Calculated results with some random noise added

Task: estimate the approximate hybrid DFT (HSE06) result for a C–H defect pair (C_N–H_i) in GaN.
Answer: E_bind for (C_N–H_i)[0] formed from C_N[-] + H_i[+] (positive means attraction) 1.27 eV

Q: What does approximate hybrid DFT (HSE06) give for a Si–Y defect pair (Si_Hf–Y_Hf) in monoclinic HfO2 (remark: the host may rearrange around Y_Hf(+1))?
A: The E_bind for Fermi level at the host's own trapped hole's level (positive means attraction) is 0.01 eV.

Q: What does approximate hybrid DFT (HSE06) give for a B–B defect pair (B_C–B_C) in 3C-SiC [F-43m] (remark: at or just beyond a band edge in HSE06)?
A: The trap level Et − Ev (4+/+) is -0.19 eV.

Q: What does approximate hybrid DFT (HSE06) give for Ge on Al's site next to Ge on Al's site in alpha-Al2O3 [R-3c]?
A: The E_bind for neutral pair from neutral constituents (positive means attraction) is 0.89 eV.